Neural-network predictions for materials that may not exist.

MgFe2Se4 in P-1, Fe vacancy, in the growth that favours it most by ML-r2SCAN+rVV10 with HSE06 band edges (remark: further charges may be stable) -> formation energy with Fermi level in mid gap 1.08 eV